Approximate values from a learned model for possibly hypothetical materials (not first-principles results).

According to ML-r2SCAN+rVV10, Zn₅Hg₁₀Te₁₂S₃ (P-1) has a zero point energy of 20.0 meV/atom.
At the ML-r2SCAN+rVV10 level, K2Se (Fm-3m) shows a zero point energy of 19.5 meV/atom.
At the ML-DFT (r2SCAN) level, Ba₃CaSeO₆ (R-3c) shows a zero point energy of 47.5 meV/atom.
According to ML-r2SCAN+U, Gd₂Mn₂O₇ (I-42m) has a zero point energy of 66.9 meV/atom.
According to ML-DFT (r2SCAN), W2Si3O12 (P321) has a zero point energy of 92 meV/atom.
At the ML-DFT (r2SCAN) level, Au₂MgGa₂ (P6₃/mmc) shows a zero point energy of 24.0 meV/atom.
At the ML-r2SCAN+U level, PbCrReO₆ (P312) shows a zero point energy of 67.0 meV/atom.
At the ML-r2SCAN+rVV10 level, Ag₂CdGeTe₂S₂ (C2) shows a zero point energy of 26.2 meV/atom.
According to ML-DFT (r2SCAN), Zr2SnO6 (P-421m) has a zero point energy of 67.8 meV/atom.
At the ML-r2SCAN+rVV10 level, strontium chlorite (Ccce) shows a zero point energy of 62.0 meV/atom.
At the ML-DFT (r2SCAN) level, Ga₇C₃N₃ (P6₃mc) shows a zero point energy of 71.6 meV/atom.
At the ML-r2SCAN+rVV10 level, Gd2HgS4 (I-42d) shows a zero point energy of 31.4 meV/atom.